Estimates, from a fitted model

Columns: ML-estimated band gap [eV]; ML-estimated fusion temperature [kelvin]
BaAl2B1.6Bi0.4O7 is 4.35 1619
AgH10C5SI0.98Cl0.02N2 is 2.94 458
CsRb3SiSe4 [P-43n] is 2.83 979
Cs4Ta3BiSe7 is 0.70 1342
AgGaZrS4 is 1.74 1299
TlCeCdSe3 [#63] is 1.78 1334
Ba3BCNCl2 [Pnma] is 2.31 1278
ZnS0.3O0.7 is 2.85 1888
V2Bi2PbO9 is 2.32 1185
Cd0.4Ca0.6O is 3.82 2075
Sm4Si2Se3O7 is 2.96 1914
SbO(VO4) is 2.65 1294
Cd3S2Br2 is 2.74 1012
Li0.03Na0.97AsSe2 is 1.75 693
K2VAgO4 is 2.84 1046
Eu2MgSe5 is 1.20 1413
Re0.005Mo0.995S2 is 1.83 1576
Ba0.82Mn0.18S is 2.80 1752
Na0.98K0.02GdS2 is 3.74 1806
K2ZnSi3S8 [P21/c] is 4.09 988
K2CdHfTe4 is 1.72 1172
KCdGeS4 is 2.98 992
Bi0.45Gd0.55VO4 is 2.69 1532
Lu0.4Ho0.6VO4 is 3.67 2009